Estimated by a model fitted to DFT

| formula | case | theory | remark | result |
|---|---|---|---|---|
| zinc-blende InP | Ga_P-Si_In complex | ML-predicted HSE06 | shallow levels aren't counted | +1/0 charge-state transition energy above the VBM 0.56 eV |
| polar orthorhombic HfO2 | complex of N substituting for O and a Nb atom occupying a Hf site | ML-predicted HSE06 | shallow levels aren't counted | ε(-2/-3) − E_V 5.72 eV |